Calculated results with some random noise added

{"compound": "4H-SiC", "system": "Si–F defect pair (Si_{C}–F_{i})", "method": "approximate HSE06", "binding energy (positive if they attract) (Si_C(0) + F_i(+1) → Si_C–F_i(+1)) [eV]": 1.65}